Learned estimates of DFT results for known or invented materials (not simulated directly).

ML-r2SCAN+rVV10 run on Te0.44Ba0.43Se0.13 glass (remark: a learned potential made the glass) finished: density = 5.3 g/cm^3
ML-r2SCAN+rVV10 with HSE06 band edges run on P3121 AlAsO4(01-12) on Fd-3m C(100) finished: barrier height for holes going from AlAsO4 to C = -2.9 eV
ML-DFT (r2SCAN) run on Y3Ti3In2Co [#147] finished: plasma frequency = 1.6 eV
ML-hybrid DFT (HSE06) run on Ca3YCrW3O15 [#36] finished: optical permittivity ε_opt = 4.2
ML-r2SCAN+rVV10 run on BaHf2Zn3BiP5 [#6], (1 0 0) surface plane finished: surface energy per unit area = 0.7 J/m^2
ML-DFT (r2SCAN) run on ordered Sn0.125Si0.875 [#215], Sn/Si site exchange, charge: 0 finished: formation energy of a pair of neighbouring anti-site defects = 0.0 eV
ML-HSE06+SOC run on CdTe–Hg0.3125Mg0.6875Se0.3125Te0.6875 heterointerface, coherently strained to (001)-oriented Zn0.1875Cd0.8125Te (remark: this method failed a lab check) finished: barrier height for holes going from CdTe to Hg0.3125Mg0.6875Se0.3125Te0.6875 = 0.4 eV
ML-r2SCAN+rVV10 run on Ga0.76Si0.13Mg0.06W0.05Ox glass (remark: a learned potential made the glass) finished: E_form = -2.2 eV atom⁻¹